Calculated results with some random noise added

* polar orthorhombic HfO2, Si substituting for Hf directly beside Al substituting for Hf: approximate HSE06 (remark: the host may rearrange around Al_Hf–Si_Hf(+2); the host may rearrange around Al_Hf(+1)) binding energy (positive if they attract) (Al_Hf(+1) + Si_Hf(+1) → Al_Hf–Si_Hf(+2)) 0.24 eV